Ga2Zn3Co3 [C2/m, #12] by ML-r²SCAN -> estimated energy band gap 0.00 eV
Au38Ag6Gd3Ba3 [P3m1, #156] by ML-r²SCAN -> estimated energy band gap 0.00 eV